Estimated by a model fitted to DFT

monoclinic HfO2 (space group P21/c), Ag on Hf's site next to a vacancy of O
functional: ML-HSE
pairing energy for neutral pair from neutral constituents (positive means attraction): 7.17 eV